crystal & theory & remark & hole barrier from the first layer into the second [eV] \\
\hline
K0.5Ag0.5SbO3/SrTiO3 on KTa0.25Sb0.75O3(001) & an ML model of a dielectric-dependent hybrid + spin-orbit coupling & this method failed a lab check & 0.13 \\
K$_{0.5}$Ag$_{0.5}$TaO$_3$–LaAlO$_3$ heterointerface on a (001) KNbO$_3$ substrate & an ML model of a dielectric-dependent hybrid + spin-orbit coupling & this method failed a lab check & 0.10 \\
β-Al1.25In0.25Ga0.5O3/β-Al0.5In0.25Ga1.25O3 on β-Al0.75In0.25GaO3(010) & an ML model of a dielectric-dependent hybrid + spin-orbit coupling & this method failed a lab check & -0.25 \\
KNbO$_3$–SrHf$_{0.25}$Ge$_{0.75}$O$_3$ heterointerface on a (001) KNbO$_3$ substrate & an ML model of a dielectric-dependent hybrid + spin-orbit coupling & this method failed a lab check & -0.03 \\
CaSnO$_3$–BaSnO$_3$ heterointerface on a (001) SrTiO$_3$ substrate & an ML model of a dielectric-dependent hybrid + spin-orbit coupling & this method failed a lab check & -0.16 \\
Sr$_{0.5}$Pb$_{0.5}$TiO$_3$–NaSbO$_3$ heterointerface on a (001) Ba$_{0.5}$Sr$_{0.5}$TiO$_3$ substrate & an ML model of a dielectric-dependent hybrid + spin-orbit coupling & this method failed a lab check & 1.76 \\
β-Al0.25In0.25Ga1.5O3/β-Al1.5Ga0.5O3 on β-Al1.25In0.5Ga0.25O3(010) & an ML model of a dielectric-dependent hybrid + spin-orbit coupling & this method failed a lab check & 0.16 \\
KTa$_{0.75}$Nb$_{0.25}$O$_3$–SrHfO$_3$ heterointerface on a (001) LaInO$_3$ substrate & an ML model of a dielectric-dependent hybrid + spin-orbit coupling & this method failed a lab check & 0.53 \\
β-(Al$_{0.75}$In$_{0.25}$)$_2$O$_3$–β-(In$_{0.125}$Ga$_{0.875}$)$_2$O$_3$ heterointerface on a (010) β-Al$_{0.5}$In$_{0.25}$Ga$_{1.25}$O$_3$ substrate & an ML model of a dielectric-dependent hybrid + spin-orbit coupling & this method failed a lab check & -0.20 \\
PbHfO$_3$–LaAl$_{0.5}$Lu$_{0.5}$O$_3$ heterointerface on a (001) CaZrO$_3$ substrate & an ML model of a dielectric-dependent hybrid + spin-orbit coupling & this method failed a lab check & 0.53 \\
AgTaO$_3$–Ba$_{0.5}$Ca$_{0.5}$Zr$_{0.75}$Sn$_{0.25}$O$_3$ heterointerface on a (001) AgTaO$_3$ substrate & an ML model of a dielectric-dependent hybrid + spin-orbit coupling & this method failed a lab check & 1.07 \\
Ba$_{0.5}$Pb$_{0.5}$Zr$_{0.25}$Ti$_{0.75}$O$_3$–NaTaO$_3$ heterointerface on a (001) SrHf$_{0.25}$Ti$_{0.75}$O$_3$ substrate & an ML model of a dielectric-dependent hybrid + spin-orbit coupling & this method failed a lab check & 0.98 \\
PbTiO$_3$–KNbO$_3$ heterointerface on a (001) Ba$_{0.5}$Pb$_{0.5}$TiO$_3$ substrate & an ML model of a dielectric-dependent hybrid + spin-orbit coupling & this method failed a lab check & 0.99 \\
KTaO$_3$–LaLuO$_3$ heterointerface on a (001) PbTiO$_3$ substrate & an ML model of a dielectric-dependent hybrid + spin-orbit coupling & this method failed a lab check & -0.63 \\
KTaO3/NaTaO3 on LaScO3(001) & an ML model of a dielectric-dependent hybrid + spin-orbit coupling & this method failed a lab check & 0.01 \\
KTa$_{0.25}$Nb$_{0.75}$O$_3$–KNbO$_3$ heterointerface on a (001) LSAT substrate & an ML model of a dielectric-dependent hybrid + spin-orbit coupling & this method failed a lab check & -0.03 \\
Ba$_{0.5}$Pb$_{0.5}$Zr$_{0.5}$Ti$_{0.5}$O$_3$–PbTiO$_3$ heterointerface on a (001) PbSnO$_3$ substrate & an ML model of a dielectric-dependent hybrid + spin-orbit coupling & this method failed a lab check & -0.49 \\
LaScO$_3$–NaTa$_{0.75}$Nb$_{0.25}$O$_3$ heterointerface on a (001) KNbO$_3$ substrate & an ML model of a dielectric-dependent hybrid + spin-orbit coupling & this method failed a lab check & -0.01 \\
PbHfO$_3$–CaTiO$_3$ heterointerface on a (001) KTa$_{0.5}$Nb$_{0.5}$O$_3$ substrate & an ML model of a dielectric-dependent hybrid + spin-orbit coupling & this method failed a lab check & 0.68 \\
BiScO$_3$–K$_{0.5}$Ag$_{0.5}$Ta$_{0.75}$Nb$_{0.25}$O$_3$ heterointerface on a (001) Sr$_{0.5}$Pb$_{0.5}$TiO$_3$ substrate & an ML model of a dielectric-dependent hybrid + spin-orbit coupling & this method failed a lab check & 0.61 \\
YLuO$_3$–BiGa$_{0.5}$Y$_{0.5}$O$_3$ heterointerface on a (001) LiNbO$_3$ substrate & an ML model of a dielectric-dependent hybrid + spin-orbit coupling & this method failed a lab check & -0.41 \\
LaScO$_3$–SrSnO$_3$ heterointerface on a (001) PbSnO$_3$ substrate & an ML model of a dielectric-dependent hybrid + spin-orbit coupling & this method failed a lab check & 0.58 \\
NaSbO$_3$–NaTa$_{0.5}$Sb$_{0.5}$O$_3$ heterointerface on a (001) BaHf$_{0.25}$Ti$_{0.75}$O$_3$ substrate & an ML model of a dielectric-dependent hybrid + spin-orbit coupling & this method failed a lab check & -0.05 \\
Ba0.5Pb0.5Zr0.25Ti0.75O3/NaSbO3 on AgTaO3(001) & an ML model of a dielectric-dependent hybrid + spin-orbit coupling & this method failed a lab check & 1.60 \\
β-Al0.25In0.25Ga1.5O3/β-Al1.5Ga0.5O3 on β-Ga2O3(001) & an ML model of a dielectric-dependent hybrid + spin-orbit coupling & this method failed a lab check & 0.29 \\
β-Al$_{0.5}$In$_{0.5}$GaO$_3$–β-Ga$_2$O$_3$ heterointerface on a ($\bar{2}$01) β-Ga$_2$O$_3$ substrate & an ML model of a dielectric-dependent hybrid + spin-orbit coupling & this method failed a lab check & 0.40 \\
β-AlIn$_{0.5}$Ga$_{0.5}$O$_3$–β-(Al$_{0.25}$Ga$_{0.75}$)$_2$O$_3$ heterointerface on a (001) β-Al$_{1.25}$In$_{0.25}$Ga$_{0.5}$O$_3$ substrate & an ML model of a dielectric-dependent hybrid + spin-orbit coupling & this method failed a lab check & 0.08 \\
Ba0.5Sr0.5ZrO3/LaLuO3 on Ba0.5Pb0.5Hf0.75Ge0.25O3(001) & an ML model of a dielectric-dependent hybrid + spin-orbit coupling & this method failed a lab check & -0.83 \\
β-(Al$_{0.375}$Ga$_{0.625}$)$_2$O$_3$–β-(Sc$_{0.25}$Ga$_{0.75}$)$_2$O$_3$ heterointerface on a ($\bar{2}$01) β-Al$_{0.75}$Ga$_{1.25}$O$_3$ substrate & an ML model of a dielectric-dependent hybrid + spin-orbit coupling & this method failed a lab check & -0.14 \\
LaLuO$_3$–AgNbO$_3$ heterointerface on a (001) SrHf$_{0.75}$Ti$_{0.25}$O$_3$ substrate & an ML model of a dielectric-dependent hybrid + spin-orbit coupling & this method failed a lab check & -0.42 \\
YInO$_3$–Sr$_{0.5}$Ca$_{0.5}$ZrO$_3$ heterointerface on a (001) GdScO$_3$ substrate & an ML model of a dielectric-dependent hybrid + spin-orbit coupling & this method failed a lab check & 0.76 \\
CaSnO3/SrSnO3 on La0.5Bi0.5Al0.5Sc0.5O3(001) & an ML model of a dielectric-dependent hybrid + spin-orbit coupling & this method failed a lab check & -0.03 \\